Machine-learning estimates for possibly hypothetical materials (not simulated directly)

crystal & functional & remark & elastic modulus [GPa] \\
\hline
amorphous Sn$_{60}$As$_{28}$Si$_{12}$ & ML-r2SCAN+rVV10 & a learned potential made the glass & 46.5 \\
amorphous Ta$_{2}$O$_{5}$-TiO$_{2}$-SiO$_{2}$ (molar ratio 44.9:39.1:15.9) & ML-r2SCAN+rVV10 & a learned potential made the glass & 92 \\
amorphous S$_{69}$Ag$_{31}$ & ML-r2SCAN+rVV10 & a learned potential made the glass & 29.6 \\
amorphous In$_{2}$O$_{3}$/Y$_{2}$O$_{3}$-doped SnO$_{2}$ (10.7 mol% In$_{2}$O$_{3}$ and 2.3 mol% Y$_{2}$O$_{3}$) & ML-r2SCAN+rVV10 & a learned potential made the glass & 125 \\
Fe$_{37}$Co$_{29}$B$_{28}$Ta$_{6}$ glass & ML-r2SCAN & a learned potential made the glass; the modulus is about 15% above a fully relaxed glass's & 200 \\
amorphous Ge66Mo34 oxide & ML-r2SCAN+rVV10 & a learned potential made the glass & 40.3 \\
amorphous ZnO-SnO$_{2}$-GeO$_{2}$-In$_{2}$O$_{3}$ (molar ratio 54.9:33.2:8.3:3.6) & ML-r2SCAN+rVV10 & a learned potential made the glass & 107 \\
amorphous Zr62Hf20Lu10Ti8 oxide & ML-r2SCAN+rVV10 & a learned potential made the glass & 138 \\
amorphous Sb12Se88 & ML-r2SCAN+rVV10 & a learned potential made the glass & 13.6 \\
amorphous Ta$_{2}$O$_{5}$-HfO$_{2}$-ZrO$_{2}$ (26.4 mol% HfO$_{2}$ and 8.3 mol% ZrO$_{2}$, balance Ta$_{2}$O$_{5}$) & ML-r2SCAN+rVV10 & a learned potential made the glass & 100 \\
amorphous HfO$_{2}$-doped SiO$_{2}$ (10 mol% HfO$_{2}$) & ML-r2SCAN+rVV10 & a learned potential made the glass & 69 \\
amorphous Se$_{53}$Te$_{35}$Ge$_{12}$ & ML-r2SCAN+rVV10 & a learned potential made the glass & 15.8 \\
amorphous PbO-TiO$_{2}$-La$_{2}$O$_{3}$ (molar ratio 55.4:31.6:13) & ML-r2SCAN+rVV10 & a learned potential made the glass & 47.4 \\
amorphous Si$_{65}$Se$_{35}$ & ML-r2SCAN+rVV10 & a learned potential made the glass & 50.0 \\
amorphous B$_{0.19}$C$_{0.51}$H$_{0.3}$ (ρ = 1.558 g/cm³) & ML-r2SCAN+rVV10 & a learned potential made the glass & 90 \\
amorphous SiO$_{2}$-SrO (molar ratio 66:34) & ML-r2SCAN+rVV10 & a learned potential made the glass & 62 \\
amorphous P$_{2}$O$_{5}$-ZrO$_{2}$-BaO (molar ratio 32.5:54.3:13.2) & ML-r2SCAN+rVV10 & a learned potential made the glass & 66 \\
amorphous Ge73Cu27 oxynitride with 19% N & ML-r2SCAN+rVV10 & a learned potential made the glass & 69 \\
amorphous B$_{2}$O$_{3}$/P$_{2}$O$_{5}$-doped WO$_{3}$ (7.7 mol% B$_{2}$O$_{3}$ and 2.2 mol% P$_{2}$O$_{5}$) & ML-r2SCAN+rVV10 & a learned potential made the glass & 38.0 \\
W$_{58}$Si$_{22}$Zr$_{20}$ glass & ML-r2SCAN & a learned potential made the glass; the modulus is about 15% above a fully relaxed glass's & 188 \\
amorphous Ge60Hf40 oxynitride with 12% N & ML-r2SCAN+rVV10 & a learned potential made the glass & 99 \\
amorphous MgO-HfO$_{2}$-Ta$_{2}$O$_{5}$-ZnO (molar ratio 33:27.3:13.6:26.1) & ML-r2SCAN+rVV10 & a learned potential made the glass & 118 \\
amorphous Sn$_{48}$S$_{32}$Ga$_{20}$ & ML-r2SCAN+rVV10 & a learned potential made the glass & 45.8 \\
Ni$_{61}$W$_{39}$ glass & ML-r2SCAN & a learned potential made the glass; the modulus is about 15% above a fully relaxed glass's & 178 \\
amorphous Zn$_{0.76}$Bi$_{0.24}$O$_{0.49}$N$_{0.42}$ & ML-r2SCAN+rVV10 & a learned potential made the glass & 70 \\
amorphous Ni$_{25}$Se$_{75}$ & ML-r2SCAN+rVV10 & a learned potential made the glass & 20.3 \\
amorphous Se$_{61}$Hf$_{33}$In$_{6}$ & ML-r2SCAN+rVV10 & a learned potential made the glass & 53 \\
amorphous Ge18In16Se66 & ML-r2SCAN+rVV10 & a learned potential made the glass & 21.5 \\
amorphous In45Ge10Se45 & ML-r2SCAN+rVV10 & a learned potential made the glass & 37.9 \\
amorphous Nb53Hf33Ta14 oxide & ML-r2SCAN+rVV10 & a learned potential made the glass & 89 \\
amorphous Sb$_{67}$Te$_{16}$Se$_{10}$In$_{7}$ & ML-r2SCAN+rVV10 & a learned potential made the glass & 29.2 \\
amorphous Sn72As17Hf11 oxide & ML-r2SCAN+rVV10 & a learned potential made the glass & 116 \\